Interstitial bismuth (Biᵢ) diffusion in ScTl₄Bi₃P₈S₂₄ (P1, no. 1) (ion charge: 1, path: the easiest) was studied in ML-r²SCAN on a learned potential's paths, where its migration barrier equals 0.84 eV.
Ca(111) (Fm3̄m)/SrS(100) (Fm3̄m) was studied in ML-r²SCAN+rVV10 (remark: this method failed a lab check), where its work of separation equals 0.52 J/m².
Within ML-r²SCAN+U, Tl2CuNiF6 (Pc) is found to have an estimated band gap of 1.66 eV.
Ba₁₆TiSn₇O₃₂ (C2/m, no. 12) was studied in ML-r²SCAN, where its electronic permittivity equals 4.03.
Si₆₀H₁₈Ca₁₃Cu₉ glass (ρ = 1.993 g/cm³) was studied in ML-r²SCAN+rVV10 (remark: a learned potential made the glass), where its Young's modulus equals 71 GPa.
Within ML-r²SCAN, Sc₅GaCuAg₅Au₆ (C2/c, no. 15) is found to have a shear modulus of 35.5 GPa.
BeCa₂O₄ (I4₁/a, no. 88) was studied in ML-r²SCAN+U (remark: without LO-TO splitting), where its highest zone-center phonon frequency equals 986 cm-1.
Within ML-r²SCAN, Ti3Pd2C2 (I4/mmm) is found to have an estimated band gap of 0.00 eV.
Within ML-r²SCAN with HSE06 band edges, TaB deposited on Ge(100) (remark: this method failed a lab check) is found to have an electron barrier of 0.61 eV.
CaYRhGa (Cm, no. 8) was studied in ML-r²SCAN, where its shear modulus equals 20.4 GPa.
Within ML-r²SCAN, Cd₂As₃I (C2/c, no. 15) is found to have a static dielectric constant of 16.6.
Ba2In12BiPt12 (C2/m) was studied in ML-r²SCAN, where its formation energy equals -0.64 eV/atom.
Within ML-r²SCAN+rVV10, Fd-3m La2Hf2O7(110) on P-4m2 HgCdTe2(100) [zincblende (110)] (remark: this method failed a lab check) is found to have a work of separation of 0.35 J/m².
the LaₓBi₁₋ₓGaO₃ (x = 0.5)/LaScO₃ heterojunction (substrate: NdScO₃(001)) was studied in an ML model of a dielectric-dependent hybrid with spin–orbit coupling (remark: this method failed a lab check), where its electron barrier from the first layer into the second equals 1.59 eV.
Within ML-r²SCAN, amorphous W71Si29 (remark: a learned potential made the glass) is found to have a density of 15.28 g/cm³.
Within an ML model of a dielectric-dependent hybrid with spin–orbit coupling, the SrTiO₃/NaTaₓSb₁₋ₓO₃ (x = 0.5) heterojunction (substrate: BaTiO₃(001)) (remark: this method failed a lab check) is found to have an electron barrier from the first layer into the second of 0.60 eV.
Within ML-r²SCAN, Ra2HgF8 (Immm) (remark: without LO-TO splitting) is found to have a highest zone-center phonon frequency of 477 cm-1.
the AlAs/Al₀.₇₅Ga₀.₂₅As₀.₆₈₇₅P₀.₃₁₂₅ heterojunction (substrate: GaAs(001)) was studied in ML-HSE06 with spin–orbit coupling (remark: this method failed a lab check), where its electron barrier from the first layer into the second equals -0.01 eV.
Ca₈HgSe₇S₂ (P3̄m1, no. 164) was studied in ML-r²SCAN+rVV10, where its estimated band gap equals 1.48 eV.
Within ML-r²SCAN, Y7SmO12 (C2/c) (at 300 K) is found to have an isotopically pure lattice thermal conductivity of 9.7 W/(m K).
a Pt₃Sn(111) coating on YAlO₃(100) (orthorhombic perovskite structure) was studied in ML-r²SCAN+rVV10 with HSE06 band edges, where its electron barrier equals 3.87 eV.
Cs₃Co₂Ga₄ (C2/m, no. 12) was studied in ML-r²SCAN, where its estimated band gap equals 0.00 eV.
Ti₂Fe₂GaSb (I4̄2d, no. 122) was studied in ML-r²SCAN, where its shear modulus equals 78 GPa.
Pd deposited on diamond(110) was studied in ML-r²SCAN, where its interface energy equals 3.78 J/m².